Estimates for ideal, clean interfaces

{"formula": "Pm-3m BaSnO3(110) on Pbam Pb3O4(100)", "xc": "ML-r2SCAN+rVV10", "work per unit area to separate the interface into two free surfaces [J m-2]": 1.28}
{"formula": "Ni2Si (100) (Co2Si type)–Co (0001) interface", "xc": "ML-r2SCAN+rVV10", "remark": "this method has passed no lab check, and failed one on pairs that react", "reversible work per unit area to separate the interface into two free surfaces [J m-2]": 3.65}
{"formula": "P-62m Pd2Si(10-10) on P41212 Ti5Si4(001)", "xc": "ML-r2SCAN+rVV10", "work per unit area to separate the interface into two free surfaces [J m-2]": 3.87}
{"formula": "TiSe2 (0001)/RbYS2 (0001) interface", "xc": "ML-r2SCAN+rVV10", "remark": "this method failed a lab check: work of separation", "work per unit area to separate the interface into two free surfaces [J m-2]": 0.28}
{"formula": "Fm-3m Pd(110) on Pnma Ru4Si3(001)", "xc": "ML-r2SCAN+rVV10", "work per unit area to separate the interface into two free surfaces [J m-2]": 4}
{"formula": "LuIr2 (100)/TiSi (110) interface", "xc": "ML-r2SCAN+rVV10", "work per unit area to separate the interface into two free surfaces [J m-2]": 3.97}
{"formula": "InGaO3 (10-12)/P (010) interface", "xc": "ML-r2SCAN+rVV10", "work per unit area to separate the interface into two free surfaces [J m-2]": 0.61}
{"formula": "SrSn (010)/NbGe2 (10-10) interface", "xc": "ML-r2SCAN+rVV10", "work per unit area to separate the interface into two free surfaces [J m-2]": 1.64}
{"formula": "ScNi2 (100)/W5Si3 (100) interface", "xc": "ML-r2SCAN+rVV10", "work per unit area to separate the interface into two free surfaces [J m-2]": 4.15}
{"formula": "I4/mcm CuAl2(211) on Fm-3m TbTe(100)", "xc": "ML-r2SCAN+rVV10", "work per unit area to separate the interface into two free surfaces [J m-2]": 1.17}
{"formula": "Ti5Al2C3 (0001)/LaGaO3 (100) interface", "xc": "ML-r2SCAN+rVV10", "remark": "this method failed a lab check: work of separation", "work per unit area to separate the interface into two free surfaces [J m-2]": 3.62}
{"formula": "Hf3Ge2 (100)/Cd2GeAs4 (001) interface", "xc": "ML-r2SCAN+rVV10", "remark": "this method failed a lab check: work of separation", "work per unit area to separate the interface into two free surfaces [J m-2]": 2.43}
{"formula": "MoC (10-10)/Mn2Au (001) interface", "xc": "ML-r2SCAN+rVV10", "work per unit area to separate the interface into two free surfaces [J m-2]": 4.02}
{"formula": "Ta2B (101)/Sr2ZnN2 (001) interface", "xc": "ML-r2SCAN+rVV10", "remark": "this method failed a lab check: work of separation", "work per unit area to separate the interface into two free surfaces [J m-2]": 2.78}
{"formula": "W2C (111) (ζ-Fe2N type)–Ti (0001) interface", "xc": "ML-r2SCAN+rVV10", "remark": "this method has passed no lab check, and failed one on pairs that react", "reversible work per unit area to separate the interface into two free surfaces [J m-2]": 5.14}
{"formula": "ReO3 (110) (rhenium trioxide type)–Ti (0001) interface", "xc": "ML-r2SCAN+rVV10", "remark": "this method has passed no lab check, and failed one on pairs that react", "reversible work per unit area to separate the interface into two free surfaces [J m-2]": 5.16}
{"formula": "KYS2 (0001)/CaGeN2 (110) interface", "xc": "ML-r2SCAN+rVV10", "work per unit area to separate the interface into two free surfaces [J m-2]": 0.54}
{"formula": "TiO2 (101) [I41/amd]/RbHoO2 (10-14) interface", "xc": "ML-r2SCAN+rVV10", "work per unit area to separate the interface into two free surfaces [J m-2]": 1.02}
{"formula": "Pm-3m Ti3InN(100) on Pnnm In4Se3(010)", "xc": "ML-r2SCAN+rVV10", "remark": "this method failed a lab check: work of separation", "work per unit area to separate the interface into two free surfaces [J m-2]": 1.19}
{"formula": "Cu (100)/ScAl3 (110) interface", "xc": "ML-r2SCAN+rVV10", "work per unit area to separate the interface into two free surfaces [J m-2]": 2.82}
{"formula": "Li-ended LiAlO2 (101) (γ-LiAlO2 type)–Au (001) interface", "xc": "ML-r2SCAN+rVV10", "remark": "this method failed a lab check: a work of adhesion's change between two substrates", "reversible work per unit area to separate the interface into two free surfaces [J m-2]": 0.63}
{"formula": "Pm-3m LaPb3(100) on P4/mmm MnPt(110)", "xc": "ML-r2SCAN+rVV10", "work per unit area to separate the interface into two free surfaces [J m-2]": 2.27}
{"formula": "Pd2Si (0001)/MgPd (110) interface", "xc": "ML-r2SCAN+rVV10", "work per unit area to separate the interface into two free surfaces [J m-2]": 2.71}
{"formula": "TiSi2 (001) (C49 structure)–Pt (001) interface", "xc": "ML-r2SCAN+rVV10", "remark": "this method has passed no lab check, and failed one on pairs that react", "reversible work per unit area to separate the interface into two free surfaces [J m-2]": 5.21}
{"formula": "NbAs (001)/LuPd (110) interface", "xc": "ML-r2SCAN+rVV10", "work per unit area to separate the interface into two free surfaces [J m-2]": 3.09}
{"formula": "P43212 ZnP2(001) on P2/c ScNbO4(110)", "xc": "ML-r2SCAN+rVV10", "work per unit area to separate the interface into two free surfaces [J m-2]": 0.63}
{"formula": "HfMo2 (110)/ZrSi2 (001) interface", "xc": "ML-r2SCAN+rVV10", "work per unit area to separate the interface into two free surfaces [J m-2]": 4.3}
{"formula": "I4/m Ti4O5(100) on P-4m2 CdZnTe2(001) [zincblende (100)]", "xc": "ML-r2SCAN+rVV10", "remark": "this method failed a lab check: work of separation", "work per unit area to separate the interface into two free surfaces [J m-2]": 1.21}
{"formula": "Fm-3m AgCl(100) on I4/m XeIF7(001)", "xc": "ML-r2SCAN+rVV10", "work per unit area to separate the interface into two free surfaces [J m-2]": 0.15}
{"formula": "Ir (110)/PbTi3O7 (001) interface", "xc": "ML-r2SCAN+rVV10", "remark": "this method failed a lab check: work of separation", "work per unit area to separate the interface into two free surfaces [J m-2]": 1.82}
{"formula": "BiOCl (001) (matlockite type)–Au (001) interface", "xc": "ML-r2SCAN+rVV10", "remark": "this method failed a lab check: a work of adhesion's change between two substrates", "reversible work per unit area to separate the interface into two free surfaces [J m-2]": 0.42}
{"formula": "FeSi (100)/Sr3As4 (010) interface", "xc": "ML-r2SCAN+rVV10", "work per unit area to separate the interface into two free surfaces [J m-2]": 1.52}